Compound, Space group, Method, Result
H in Al at 900 K, -, ML-r2SCAN, free energy of segregation to grain boundaries -0.2 eV
BaSrV4P2PbO16, P2/m, ML-HSE06, electronic permittivity 3.4